Approximate values: calculated results with some random noise added.

Result for Ru3Al on amorphous SiO2 (remark: a learned potential made the glass), approximate r2SCAN meta-GGA level, unrelaxed interfacial separation energy per unit area: about 0.8 J m⁻².
The approximate HSE06 hybrid DFT functional places the highest TS energy among impurity hops for V_As-mediated Se_As diffusion in zinc-blende aluminum arsenide (F-43m, q = -2) at 1.7 eV.
Turning to a nearest-neighbor Al_Zr–Sr_Zr pair in monoclinic zirconia (P2_1/c), the approximate r2SCAN meta-GGA lowest energy found relative to the nearest-neighbour configuration for defects 4.56 Å apart in charge state -3 amounts to 0.40 eV.
Entry for the VRh/Ge(001) metal-semiconductor junction (remark: this method failed its lab check): approximate r2SCAN with HSE06 band edges hole Schottky barrier = -0.37 eV.
The table lists the approximate HSE06 hybrid DFT ε(2+/5+) − E_v for a nearest-neighbor F_O–N_O pair in zircon (ZrSiO4) (remark: F_O–N_O(+5) may not be converged; the host may rearrange around F_O–N_O(+5)) as 0.7 eV.
